Machine-learning estimates, not calculations

With ML-predicted HSE, we obtain for In on Hf's site next to La on Hf's site in monoclinic HfO2 (P21/c) (remark: shallow levels aren't counted) a (0/2−) defect level above the top of the valence band of 1.31 eV.